Surrogate-model predictions for possibly hypothetical materials (not first-principles results).

With ML-r²SCAN, we obtain for Ag2MgGeTeSe3 (Pc) an estimated E<sub>g</sub> of 0.9 eV.
Calculations on Sc2Zn3Ge (Pmm2) with ML-r²SCAN yield an estimated E<sub>g</sub> of 0.0 eV.
With ML-r²SCAN, we obtain for Ba4Tb2AuS (Pm) (remark: 4f levels left out) an estimated E<sub>g</sub> of 0.0 eV.
Calculations on SrAuIn<sub>4</sub> (P-43m) with ML-r²SCAN yield an estimated E<sub>g</sub> of 0.0 eV.
With ML-r²SCAN+rVV10, we obtain for Al<sub>5</sub>As<sub>3</sub>S<sub>3</sub> (Cc) an estimated E<sub>g</sub> of 2.2 eV.
With ML-r²SCAN, we obtain for SrRuF5 (No. 15) an estimated E<sub>g</sub> of 0.8 eV.
With ML-r²SCAN, we obtain for Cu2Si5Te2Pt5 (Cmmm) an estimated E<sub>g</sub> of 0.0 eV.
Calculations on RbZr<sub>2</sub>S<sub>3</sub> (P-3m1) with ML-r²SCAN yield an estimated E<sub>g</sub> of 0.0 eV.
Calculations on TaSn<sub>2</sub> (P6<sub>2</sub>22) with ML-GGA-PBEsol yield an estimated E<sub>g</sub> of 0.0 eV.
Calculations on La8Zn3Ag3Ir2 (Pmm2) with ML-r²SCAN yield an estimated E<sub>g</sub> of 0.0 eV.
Calculations on Be<sub>6</sub>Ni<sub>3</sub>Ge<sub>2</sub>Ru<sub>3</sub> (I4cm) with ML-r²SCAN yield an estimated E<sub>g</sub> of 0.0 eV.
With ML-optB86b-vdW, we obtain for MnCu<sub>7</sub>Al<sub>2</sub>Si<sub>2</sub> (C2/c) an estimated E<sub>g</sub> of 0.0 eV.